Machine-learning estimates, not calculations

formula; functional; remark; work of separation [J/m²]
P6422 TaSi2(0001) on Im-3m Nb(110); surrogate r2SCAN+rVV10; -; 4.87
Pnma Pd₃B(001) grown on Fm-3m LuS(100); surrogate r2SCAN+rVV10; -; 2.43
Rh(001) on WC-ended W2C(110) (ζ-Fe2N structure); surrogate r2SCAN+rVV10; this method has passed no lab check, and failed one on pairs that react; 5.17
P63/mmc MnAs(10-10) on Pnma La2TiO5(001); surrogate r2SCAN+rVV10; this method failed a lab check: work of separation; 1.34
R-3m Sb2Te3(0001) on Fm-3m Mg2Sn(111); surrogate r2SCAN+rVV10; -; 0.5
P-43m Cu₃TaSe₄(110) grown on Fm-3m Rb₂PbCl₆(110); surrogate r2SCAN+rVV10; -; 0.3
I4/mcm Ta₅Si₃(101) grown on P6₃/mmc Tm(10-10); surrogate r2SCAN+rVV10; -; 3.48
Fd-3m YPt₂(111) grown on Pm-3m HoHg(111); surrogate r2SCAN+rVV10; -; 3.73
Fm-3m Au(111) on Cmc21 K2Se3(110); surrogate r2SCAN+rVV10; this method failed a lab check: work of separation; 0.68
Fd-3m HfMo₂(110) grown on R-3m B₆As(10-11); surrogate r2SCAN+rVV10; this method failed a lab check: work of separation; 4.58
R-3m Ca2PI(10-14) on I-4 ZnIn2Te4(001); surrogate r2SCAN+rVV10; -; 0.77
TiN(001) on MoC(10−11) (tungsten carbide structure); surrogate r2SCAN+rVV10; this method has passed no lab check, and failed one on pairs that react; 2.37